# Approximate values from a learned model for materials that may not exist (not simulated directly)

- VNi2/AlN (10-10) interface: ML-r2SCAN with HSE06 band edges (remark: this method failed a lab check) n-type SBH 2.75 eV
- ReO3/Ge (001) interface: ML-r2SCAN with HSE06 band edges (remark: this method failed a lab check) n-type SBH 0.54 eV
- Au3Cu/Ge (111) interface: ML-r2SCAN with HSE06 band edges (remark: this method failed a lab check) n-type SBH 0.69 eV
- NbS on 3C-SiC(001): ML-r2SCAN with HSE06 band edges (remark: this method failed a lab check) n-type SBH 0.10 eV
- YRh on c-BN(110): ML-r2SCAN with HSE06 band edges (remark: this method failed a lab check) n-type SBH 2.60 eV
- TiTe/Ge (110) interface: ML-r2SCAN with HSE06 band edges (remark: this method failed a lab check) n-type SBH 0.54 eV
- LaSe/Ge (001) interface: ML-r2SCAN with HSE06 band edges (remark: this method failed a lab check) n-type SBH 0.64 eV
- NbIr3 on ZnO(000-1): ML-r2SCAN with HSE06 band edges (remark: this method failed a lab check) n-type SBH 0.32 eV
- LaIr5/AlSb (001) interface: ML-r2SCAN with HSE06 band edges (remark: this method failed a lab check) n-type SBH 0.80 eV
- Ti2Ga3/α-Ga2O3 (0001) interface: ML-r2SCAN with HSE06 band edges (remark: this method failed a lab check) n-type SBH 0.26 eV
- Co/ZnO (10-10) interface: ML-r2SCAN with HSE06 band edges (remark: this method failed a lab check) n-type SBH 0.16 eV
- LaPd3/GaN (000-1) interface: ML-r2SCAN with HSE06 band edges (remark: this method failed a lab check) n-type SBH 1.72 eV
- LaPd5 on Ge(111): ML-r2SCAN with HSE06 band edges (remark: this method failed a lab check) n-type SBH 0.64 eV
- Y3Au2/Si (110) interface, with Zr segregation: ML-r2SCAN with HSE06 band edges (remark: this method failed a lab check) n-type SBH 0.35 eV
- TaIr3/AlGaN2 (10-10) interface: ML-r2SCAN with HSE06 band edges (remark: this method failed a lab check) n-type SBH 2.00 eV
- Y5Ge3/Si (110) interface: ML-r2SCAN with HSE06 band edges (remark: this method failed a lab check) n-type SBH 0.32 eV
- CaSi/AlN (000-1) interface: ML-r2SCAN with HSE06 band edges (remark: this method failed a lab check) n-type SBH 3.01 eV
- Pd3Sn/H-terminated diamond (001) interface: ML-r2SCAN with HSE06 band edges (remark: this method failed a lab check) n-type SBH 4.91 eV
- Cr3Si/ZnO (0001) interface: ML-r2SCAN with HSE06 band edges (remark: this method failed a lab check) n-type SBH -0.36 eV
- Sm/SiGe (110) interface: ML-r2SCAN with HSE06 band edges (remark: this method failed a lab check; 4f levels left out) n-type SBH 0.63 eV
- ZrRuSi on InAlP2(001): ML-r2SCAN with HSE06 band edges (remark: this method failed a lab check) n-type SBH 1.03 eV
- ScPd3/Si (001) interface: ML-r2SCAN with HSE06 band edges (remark: this method failed a lab check) n-type SBH 0.47 eV
- HfN on AlSb(110): ML-r2SCAN with HSE06 band edges (remark: this method failed a lab check) n-type SBH 1.05 eV
- Nb4N5/4H-SiC (000-1) interface: ML-r2SCAN with HSE06 band edges (remark: this method failed a lab check) n-type SBH 1.64 eV